Surrogate-model predictions for real and hypothetical materials (not simulated directly).

crystal & space group & case & method & remark & valence band maximum below the vacuum level [eV] \\
\hline
NdTlCuPO$_{5}$ & P1 & (1 0 0) surface & ML-r²SCAN & 4f levels left out & 5.0 \\
CuLaTe$_{2}$ & I$\bar{4}$2d & (1 1 4) surface & ML-r²SCAN+rVV10 & - & 4.8 \\
K$_{2}$MgSiO$_{4}$ & Pc & (0 1 0) surface & ML-r²SCAN & - & 4.2 \\
HfGeTe$_{4}$ & Cmc2$_{1}$ & (0 0 1) surface & ML-r²SCAN & - & 4.9 \\